The following values are all machine-learning estimates of the named functional's results, rather than calculations or measurements. Some random noise has been added.

Checked the ML-predicted r2SCAN+rVV10 film-substrate work of separation (including relaxation, with the impurity remaining on the surface where it is more stable) for W(110) bonded to rock salt-type MgO(001) with 0.92 ML of Mg in between (remark: this method failed a lab check: a work of adhesion's change between two substrates) and got about 0.73 J/m2.
For Cr substituting for Ge with N at an interstitial site as its nearest neighbour in Ge (Fd-3m), the ML-predicted HSE06 pair binding strength (energy by which the neutral pair lies below its separate neutral constituents) is 2.3 eV.
This section concerns the S-on-O substitution and the P_Ti substitutional defect on neighbouring sites in anatase TiO2, whose binding energy (neutral pair relative to its separate neutral parts, positive if bound) in ML-predicted HSE06 is about 0.8 eV.
For the interfacial dopant segregation energy for an interface between Lu and Si(001) containing N occupying one Si site (remark: an idealized interface), the ML-predicted r2SCAN value is -3.26 eV.
For the defect-defect binding energy of one Ti atom in an interstitial position and an interstitial Hf atom on neighbouring sites in silicon (remark: all defects neutral), ML-predicted HSE06 yields 1.2 eV.
Based on ML-predicted HSE06, the neutral-interstitial binding energy for Ru at an interstitial site bound to the vacancy-centred Be4V cluster in silicon is estimated at 2.7 eV.
The ML-predicted r2SCAN data give the relaxed work of separation (impurity left on the energetically preferred surface) for Al3Sc(111) on WSi2(001) (molybdenum disilicide structure) with 1.3e15 atoms/cm² of Cl trapped beneath the film (remark: not checked against measurements) as about 0.78 J/m².
[ML-predicted HSE06] The binding energy (neutral pair relative to its separate neutral parts, positive if bound) for W on the Si sublattice paired with an extra Sc atom between lattice sites at nearest-neighbour distance in Si (Fd-3m) is about 2.2 eV.
For Sn at a site normally held by Si at the interface of SiGe(110) with an overlayer of ScRh (remark: an idealized interface), the ML-predicted r2SCAN segregation energy per dopant atom is about -0.6 eV.
Within the ML-predicted HSE06 approximation, the total vacancy-dopant binding energy for the dopant-decorated vacancy CSbV in silicon (remark: all defects neutral) takes the value about 2.09 eV.
Entry for an extra H atom between lattice sites paired with the Bi_Si substitutional defect at nearest-neighbour distance in SiGe, ordered as zinc blende (the real alloy is random): ML-predicted HSE06 binding energy (neutral pair relative to its separate neutral parts, positive if bound) = 0.5 eV.
The ML-predicted HSE06 result for the pairwise binding energy of Se at a site normally held by As and one Al atom in place of a host Ga atom on neighbouring sites in In0.5Ga0.5As, with In and Ga in alternate (001) planes (the real alloy is mostly random) (remark: all defects neutral) is 0.7 eV.
